Surrogate-model predictions

compound; system; functional; remark; result
monoclinic HfO2; Mo on Hf's site next to Sc on Hf's site; ML-HSE06; shallow levels aren't counted; thermodynamic charge transition level (0/-1) from the valence band 3.48 eV
3C-SiC; S on Si moving with a neighbouring V_Si carrying total charge -2; surrogate r2SCAN; -; migration barrier 4.5 eV